# Properties predicted by machine learning for materials that may not exist

| crystal | symmetry | method | result |
|---|---|---|---|
| Ni3MgAs9P3O36 | Amm2, #38 | ML-r2SCAN | modulus of rigidity 58 GPa |
| PtTe/α-In2Se3 monolayer (octahedral In down) | - | ML-r2SCAN+rVV10 | rigid work of separation 0.36 J m⁻² |